Task: estimate the ML-r2SCAN+rVV10 result for P-3m1 PtSe2(0001) on Fddd InOF(100) (remark: this method failed a lab check).
Answer: work of separation 0.39 J m⁻²

Q: What does ML-r2SCAN+rVV10 give for I41/amd ScVO4(101) on P4mm BaTiO3(100) (remark: this method failed a lab check)?
A: The work of separation is 1.27 J m⁻².

Q: What does ML-r2SCAN+rVV10 give for Mo2GaC(0001) on top of Co2B(101) (remark: this method failed a lab check)?
A: The work of separation is 5.29 J m⁻².

Task: estimate the ML-r2SCAN+rVV10 result for P-3m1 CaMg2Sb2(0001) on Fd-3m ZnGa2O4(100) (remark: this method failed a lab check).
Answer: work of separation 1.86 J m⁻²

Q: What does ML-r2SCAN+rVV10 give for P63/mmc Ti2AlN(0001) on Pnma CaSc2O4(100) (remark: this method failed a lab check)?
A: The work of separation is 1.40 J m⁻².

Q: What does ML-r2SCAN+rVV10 give for Au(110) on top of Ar(100) (remark: this method failed a lab check)?
A: The work of separation is 0.19 J m⁻².

Q: What does ML-r2SCAN+rVV10 give for GeF2(100) on top of BaS(100) (remark: this method failed a lab check)?
A: The work of separation is 0.63 J m⁻².

Task: estimate the ML-r2SCAN+rVV10 result for WP2(010) on top of RhSi2(110) (Fm-3m) (remark: this method failed a lab check).
Answer: work of separation 1.93 J m⁻²

Q: What does ML-r2SCAN+rVV10 give for Nb3Au(110) on top of Cs2HgO2(001) (remark: this method failed a lab check)?
A: The work of separation is 2.14 J m⁻².

Task: estimate the ML-r2SCAN+rVV10 result for I-42d ZnGeP2(100) on F-43m InP(110) (remark: this method failed a lab check).
Answer: work of separation 1.13 J m⁻²

Task: estimate the ML-r2SCAN+rVV10 result for Fm-3m CdO(100) on P63/mmc ZrNi3(10-11) (remark: this method failed a lab check).
Answer: work of separation 2.90 J m⁻²

Q: What does ML-r2SCAN+rVV10 give for WN(0001) on top of Cu2SiS3(010) (remark: this method failed a lab check)?
A: The work of separation is 3.13 J m⁻².

Q: What does ML-r2SCAN+rVV10 give for ScF3(100) on top of Ru(0001), fit 3 (remark: this method failed a lab check)?
A: The work of separation is 0.91 J m⁻².

Q: What does ML-r2SCAN+rVV10 give for ScVO4(101) on top of Ge(110) (remark: this method failed a lab check)?
A: The work of separation is 0.65 J m⁻².

Q: What does ML-r2SCAN+rVV10 give for tetragonal YSi2(001) on top of Na2HgO2(110), fit 2 (remark: this method failed a lab check)?
A: The work of separation is 1.68 J m⁻².

Q: What does ML-r2SCAN+rVV10 give for BaS(100) on top of BaHBr(001), fit 2 (remark: this method failed a lab check)?
A: The work of separation is 0.36 J m⁻².